Estimates, from a fitted model

ML-estimated atomic volume Ω [Å³]:
CaLaHo0.6Cr0.4TiO6 (space group Pc) | 12.38
Ni0.45Zn0.55O | 9.66
Cu2GdSbO6 | 11.93
Ag15P4O16Br3 | 15.23
DySiRu2C | 14.83
SrBePO4F | 11.54
Pr2YClO4 (space group P4/mmm) | 17.14
CeGeAsO5 (space group Pbca) | 14.21
NiMn2H8O12 | 9.45
Ca5P3S12Cl | 22.7
InNdSe | 26.2
CrSc2S4 | 20.1
BSFO3 | 12.88
H9WO4N3 | 9.18
In4H8PbSClO | 16.01
Dy3Se4 | 24.3
TiS6Pt2 | 18.81
AgEu3P2Cl3 | 24.9
Sc2HfN3 | 11.33
H2NO6Br2F | 13.26
BaCeAsO | 25.7
Ce2KBr7 | 32.7
K2CoPO4F | 14.27
SiH4C6Se2Cl4N | 17.51